| compound | method | remark | Young's modulus (Y) [GPa] |
|---|---|---|---|
| Al0.45Si0.22Hf0.18La0.15O1.7 glass | ML-r2SCAN+rVV10 | a learned potential made the glass | 109 |
| Si0.65Pb0.22Zn0.13O1.65 glass | ML-r2SCAN+rVV10 | a learned potential made the glass | 50.9 |
| amorphous Sb17Ge35Se48 | ML-r2SCAN+rVV10 | a learned potential made the glass | 27.3 |
| glassy Fe0.58Al0.35Si0.07 | ML-DFT (r2SCAN) | a learned potential made the glass; the modulus is about 15% above a fully relaxed glass's | 142 |
| Fe0.47P0.34C0.19 glass | ML-DFT (r2SCAN) | a learned potential made the glass; the modulus is about 15% above a fully relaxed glass's | 151 |
| amorphous Ti49B41H7O3 at 2.713 g/cm³ | ML-r2SCAN+rVV10 | a learned potential made the glass | 286 |
| Sc0.52N0.06H0.42 glass (mass density 2.168 g cm⁻³) | ML-r2SCAN+rVV10 | a learned potential made the glass | 90 |
| amorphous Zn83Zr12Si5 oxide | ML-r2SCAN+rVV10 | a learned potential made the glass | 94 |
| amorphous Si72Mg19Zr9 oxide | ML-r2SCAN+rVV10 | a learned potential made the glass | 76 |
| Zr0.46Hf0.39Ti0.1Al0.05O1.975 glass | ML-r2SCAN+rVV10 | a learned potential made the glass | 141 |
| Sn0.55Ge0.27In0.18O1.91 glass | ML-r2SCAN+rVV10 | a learned potential made the glass | 109 |
| Mg0.19Ge0.07Sb0.7Te0.04 glass | ML-r2SCAN+rVV10 | a learned potential made the glass | 38.4 |